compound & symmetry & system & method & remark & transition level above valence band (0/-1) [eV] \\
\hline
Sr2ZnS3 & Pnma & Fe on Zn's site & ML-r2SCAN with HSE06 band edges & further charges may be stable & 2.85 \\
silicon nitride (Si$_3$N$_4$) & P31c & Al$_{\mathrm{Si}}$ center & ML-HSE06 & further charges may be stable & 0.66 \\
Cu2SnSiSe4 & Pmn21 & Cu vacancy & ML-HSE06 & further charges may be stable & 0.01 \\
BaZn$_2$(AsO$_4$)$_2$ & P2$_1$/c & K$_{\mathrm{Ba}}$ center & ML-DD-RSH-CAM & further charges may be stable & 2.59 \\
Ru2Si3 & Pbcn & Al on Si's site & ML-HSE06 & further charges may be stable & 0.00 \\
SrIn$_2$Se$_4$ & Fddd & In$_{\mathrm{Sr}}$ center & ML-DD-RSH-CAM & further charges may be stable & 1.56 \\
PtN$_2$S$_2$ & C2/m & Si$_{\mathrm{N}}$ center & ML-HSE06 & further charges may be stable & 2.24 \\
NaReSiO6 & P21 & Al on Si's site & ML-r2SCAN with HSE06 band edges & further charges may be stable & 1.66 \\
ordered Hf$_{0.75}$Zr$_{0.25}$O$_2$ & P$\bar{1}$ & Sn$_{\mathrm{Hf}}$ center & ML-r2SCAN with HSE06 band edges & further charges may be stable & 4.27 \\
Hf3N4 & I-43d & Ir on Hf's site & ML-HSE06 & further charges may be stable & 0.56 \\
HfO(C$_2$O$_4$) & C2/c & Hf$_{\mathrm{C}}$ center & ML-r2SCAN with HSE06 band edges & further charges may be stable & 4.55 \\
Li4GeO4 & Cmcm & H on O's site & ML-r2SCAN with HSE06 band edges & further charges may be stable & 4.36 \\
Ga2AsP & R3m & Mg on Ga's site & ML-r2SCAN with HSE06 band edges & further charges may be stable & 0.03 \\
PdGeS3 & Pnma & N on S's site & ML-HSE06 & further charges may be stable & 0.90 \\
Cu$_2$InAlTe$_4$ & I$\bar{4}$2m & Mg$_{\mathrm{Al}}$ center & ML-HSE06 & further charges may be stable & 0.05 \\
barium selenide (BaSe) & Fm$\bar{3}$m & As$_{\mathrm{Se}}$ center & ML-r2SCAN+rVV10 with HSE06 band edges & further charges may be stable & 1.39 \\
YWN3 & P21/m & interstitial H & ML-r2SCAN with HSE06 band edges & further charges may be stable & 2.48 \\
LiBe$_4$P$_3$ & I$\bar{4}$m2 & V$_{\mathrm{Be}}$ center & ML-HSE06 & further charges may be stable & 0.08 \\
silicon (Si) & Fd$\bar{3}$m & B$_{\mathrm{Si}}$ center & ML-HSE06 & further charges may be stable & 0.05 \\
BeZnSi$_2$P$_4$ & I$\bar{4}$ & Li$_{\mathrm{Be}}$ center & ML-r2SCAN with HSE06 band edges & further charges may be stable & 0.06 \\
Cd$_2$GeSnP$_4$ & I$\bar{4}$ & V$_{\mathrm{P}}$ center & ML-r2SCAN with HSE06 band edges & further charges may be stable & 0.84 \\
aluminum vanadate (AlVO$_4$) & P$\bar{1}$ & Ni$_{\mathrm{V}}$ center & ML-r2SCAN with HSE06 band edges & further charges may be stable & 2.43 \\
Sr2BiScO6 & P21/c & Zn on Sc's site & ML-r2SCAN with HSE06 band edges & further charges may be stable & 1.10 \\
KLiU$_2$S$_4$ & Cmcm & N$_{\mathrm{S}}$ center & ML-HSE06 & further charges may be stable & 0.28 \\
rubidium antimonide (Rb$_3$Sb) & Fm$\bar{3}$m & Sn$_{\mathrm{Sb}}$ center & ML-r2SCAN+rVV10 with HSE06 band edges & further charges may be stable & 1.09 \\
ZnGa$_4$As$_4$S & R3m & C$_{\mathrm{As}}$ center & ML-DD-RSH-CAM & further charges may be stable & 0.03 \\
Y3ScO6 & Ia-3 & N on O's site & ML-HSE06 & further charges may be stable & 2.33 \\
ErMoO$_4$Cl & C2/m & Mg$_{\mathrm{Er}}$ center & ML-HSE06 & further charges may be stable; 4f levels left out & 0.90 \\
ZrTiSi$_2$O$_8$ & P2/c & Al$_{\mathrm{Si}}$ center & ML-HSE06 & further charges may be stable & 0.83 \\
Ba$_3$SnP$_3$ & P2$_1$/c & C$_{\mathrm{P}}$ center & ML-HSE06 & further charges may be stable & 0.35 \\
magnesium metavanadate (MgV$_2$O$_6$) & Pbcn & Ni$_{\mathrm{Mg}}$ center & ML-HSE06 & further charges may be stable & 3.18 \\
AgBeGaTe3 & Cm & Li on Be's site & ML-r2SCAN+rVV10 with HSE06 band edges & further charges may be stable & 0.04 \\